A fitted model's guesses for real and hypothetical materials.

[ML-r2SCAN+rVV10] (010)-oriented C12H12CdBr2N6 surface (space group #2), from the bulk band edges: IP = 6.12 eV